Estimates, from a fitted model

Columns: ML-estimated band gap [electron volts]; ML-estimated thermal conductivity [W/(cm K)]; ML-estimated highest phonon frequency [cm⁻¹]; ML-estimated bulk modulus [GPa]
Dy2SiS5: 2.65 0.0154 553 69
Ga1.76As0.24O3: 4.62 0.0396 883 160
K2Cr4Fe3I3O25: 1.60 0.0181 947 40
SmSi4H13S3: 4.23 0.0237 2224 11
Cu2AgAsO4: 1.32 0.0146 787 78
Cs1.92Na0.08RbTbCl6: 6.64 0.0062 276 17
NdMgCsTe3: 2.11 0.0080 213 19
AlAgBaGeS4: 2.68 0.0073 463 45